Estimated by a model fitted to DFT

Within ML-r2SCAN+rVV10, orthorhombic W2C(101)/β-Zr2N2S(0001) (remark: this method failed a lab check: work of separation) is found to have a work of separation (WoS) of 3.17 J m⁻².

Im-3m Li(100) on R-3 Mo3Te4(10-11) was studied in ML-r2SCAN+rVV10, where its work of separation (WoS) equals 2.02 J m⁻².

Pm-3m HfIr3(111) on Pm-3m TbMg(111) was studied in ML-r2SCAN+rVV10, where its work of separation (WoS) equals 3.64 J m⁻².

Within ML-r2SCAN+rVV10, perovskite KMgH3(110)/cubic AgCl(100) is found to have a work of separation (WoS) of 0.77 J m⁻².

Ag(001) deposited on TiC(110) was studied in ML-r2SCAN+rVV10 (remark: this method has passed no lab check, and failed one on pairs that react), where its interfacial cleavage energy equals 2.35 J m⁻².

orthorhombic Sr2Nb2O7(010)/tetragonal BaTiO3(100) was studied in ML-r2SCAN+rVV10, where its work of separation (WoS) equals 1.37 J m⁻².

orthorhombic Pd3Te2(110)/tetragonal Tb2O2Te(101) was studied in ML-r2SCAN+rVV10 (remark: this method failed a lab check: work of separation), where its work of separation (WoS) equals 1.13 J m⁻².

orthorhombic Y3TaO7(010)/kesterite Cu2ZnSnS4(001) was studied in ML-r2SCAN+rVV10, where its work of separation (WoS) equals 1.4 J m⁻².